Estimates for ideal, clean interfaces

With ML-estimated r2SCAN+rVV10, we obtain for Be(0001)/Ta2Si(112) a work of separation of 3.5 J/m^2.